# Output of a DFT surrogate

[ML-r2SCAN meta-GGA] Sn3V8TaP4 (P3m1): phonon-limited resistivity at 300 K = 72 μΩ cm
[ML-r2SCAN meta-GGA] NdIn3SiGe3Ir4 (C2/m): phonon-limited resistivity at 300 K = 52 μΩ cm
[ML-r2SCAN meta-GGA] Ga7Al5 (C2/m): phonon-limited resistivity at 300 K = 8.7 μΩ cm
[ML-r2SCAN meta-GGA] Mo7Sn2AgSc2 (Fmmm): phonon-limited resistivity at 300 K = 45.2 μΩ cm
[ML-PBEsol + spin-orbit coupling] Zr5In4 (I4/mmm): phonon-limited resistivity at 300 K = 60 μΩ cm
[ML-r2SCAN meta-GGA] Ta3C (R-3m): phonon-limited resistivity at 300 K = 27.4 μΩ cm
[ML-r2SCAN meta-GGA] Sn3Ni2Fe24In6 (I4/mmm): phonon-limited resistivity at 300 K = 32.9 μΩ cm
[ML-r2SCAN meta-GGA] Nb24C10N5 (R-3m): phonon-limited resistivity at 300 K = 57 μΩ cm
[ML-r2SCAN meta-GGA] Zr6CoSb2 (P-62m): phonon-limited resistivity at 300 K = 56 μΩ cm
[ML-DFT (PBEsol)] Th5Mn3Co4Si10Au7 (Cmce): phonon-limited resistivity at 300 K = 94 μΩ cm
[ML-r2SCAN meta-GGA] Cu2IrZr3 (Cmmm): phonon-limited resistivity at 300 K = 70 μΩ cm
[ML-r2SCAN meta-GGA] Na4Ti8V3N15 (R3): phonon-limited resistivity at 300 K = 117 μΩ cm